Read every value below as a machine-learned estimate of what the stated method would give, not as a calculation or measurement. Some random noise has been added.

Note on the RuAl(110)-on-TaB(111) (CrB type) interface carrying chromium at a dose of 9.8e14 cm^-2 (remark: not checked against measurements): relaxed work of separation with estimated r2SCAN meta-GGA is about 4.34 J/m².
For the binding energy (positive if bound) for neutral defects of chlorine at the oxygen position adjacent to selenium at the oxygen position in anatase (TiO2), estimated HSE06 hybrid DFT yields 0.4 eV.
Going by estimated HSE06 hybrid DFT, the binding energy (positive if they attract) (between neutral defects) for the Co–Ni complex (Co_Ge–Ni_Si) in zinc-blende SiGe (ordered mixed crystal) should be 0.1 eV.
For the interfacial segregation energy for an interstitial cobalt atom in the interfacial region of Ta5Si3/Ge(001) (remark: an idealized interface), the estimated r2SCAN meta-GGA value is -2.24 eV.
The binding energy of the complex (energy cost of separating the pair) for neutral pair from neutral constituents for a vacancy of O next to Mn on Mg's site in MgO (Fm-3m), according to estimated HSE06 hybrid DFT, is 1.57 eV.
The table lists the estimated r2SCAN meta-GGA segregation energy (best interface site versus semiconductor bulk, negative values favour pile-up) for aluminum on a host lattice site where Be meets Si(110) (remark: an idealized interface) as -1.3 eV.
Estimated E_b (neutral defects, isolated defects minus complex) for the Hf-Pd pair (HfGe–PdGe) in diamond-cubic germanium (Fd-3m, #227) (estimated HSE06 hybrid DFT): 1.2 eV.
The bulk-to-interface transfer energy (dopant energy at the best interface site minus that in the semiconductor) for one nitrogen atom in an interstitial position at the boundary between SiGe(001) and a film of HfC (remark: an idealized interface), according to estimated r2SCAN meta-GGA, is about -3.5 eV.
The estimated r2SCAN meta-GGA data give the energy of segregation (dopant at the optimal interface site minus dopant in the semiconductor) for the alpha-FeSi2/Si(001) heterointerface hosting the F_i defect (remark: an idealized interface) as -2.83 eV.
For the (Zr_Si–Zn_Ge) defect complex in zincblende SiGe (F-43m, cubic, alloy with ordered site occupancy), estimated HSE06 hybrid DFT gives the binding energy for neutral defects (positive if bound) as 0.89 eV.
The estimated r2SCAN meta-GGA prediction for the interfacial work of separation (both surfaces relaxed, impurity retained by the one that binds it more strongly) of the Ag(001)/HfSi(111) (FeB type) boundary decorated with 1.2e15 atoms/cm² of aluminum (remark: not checked against measurements) is 1.8 J/m².
Next is a substitutional carbon impurity complexed with a substitutional vanadium impurity in diamond cubic elemental silicon, where estimated HSE06 hybrid DFT puts the E_bind (neutral pair from neutral constituents, positive = bound) at 1.5 eV.
Entry for Pb(111) on MoSi2(001) (molybdenum disilicide type) with 2.9 atoms of nitrogen per square nanometre where the two meet (remark: this method has passed no lab check, and failed one on pairs that react): estimated r2SCAN+rVV10 relaxed film-substrate work of separation = 1.3 J/m².
The estimated r2SCAN meta-GGA data give the work of adhesion (energy per area to part the interface into relaxed surfaces, leaving the impurity where the energy is lower) for CaF2(111) (fluorite type) coated with Sb(0001), with 1.4e15 magnesium atoms per square centimetre at the boundary (remark: not checked against measurements) as 0.6 J/m².
For a pair made of aluminum replacing gallium and the lithium interstitial in gallium(III) phosphide (GaP), estimated HSE06 hybrid DFT gives the association energy for neutral pair from neutral constituents (energy released on pairing) as about 1.0 eV.
System: a single Al2V defect in α-Ge (remark: all defects neutral); functional: estimated HSE06 hybrid DFT; total cluster binding energy: about 1.18 eV.
Note that the estimated r2SCAN meta-GGA interfacial segregation energy (energy at the preferred interface site, taking the semiconductor interior as zero) for a single zinc interstitial placed at the Sr5Ge3-on-Si(110) interface (remark: an idealized interface) is -2.35 eV.
